crystal, symmetry, system, method, remark, result
NiFe2O4 (100), #91, from the bulk band edges, ML-HSE06, -, VBM depth below vacuum 6.68 eV
Sr-terminated SrHfO3(101) (orthorhombic perovskite type) covered by Sb(0001), -, -, ML-r2SCAN+rVV10, this method failed a lab check, ideal work of separation (W_sep) 0.37 J/m²